## PrTa₄AgAs₅ (P4/nmm), (001) facet
ML-RPBE results
RPBE-calculated hydrogen adsorption energy ΔE_H*: 0.06 eV

## Ag₄ZnAl₂ (R3̄m), (112̄3) facet
ML-RPBE results
RPBE-calculated hydrogen adsorption energy ΔE_H*: 0.22 eV